Estimates for ideal, clean interfaces

P63/mcm Y5Ge3(10-10)/P-3m1 Ta2C(0001) interface by ML-estimated r2SCAN+rVV10 -> work per unit area to separate the interface into two free surfaces 3.7 J/m2
Pm-3m TbHg(100)/Pm-3m PrHg(100) interface by ML-estimated r2SCAN+rVV10 -> work per unit area to separate the interface into two free surfaces 2.89 J/m2
P4/mmm CoPt(001)/Pm-3n Mo3Ge(100) interface by ML-estimated r2SCAN+rVV10 -> work per unit area to separate the interface into two free surfaces 4.34 J/m2
P63/mmc Ta3AlC2(0001)/Pnnm OsP2(010) interface by ML-estimated r2SCAN+rVV10 (remark: this method failed a lab check: work of separation) -> work per unit area to separate the interface into two free surfaces 5.64 J/m2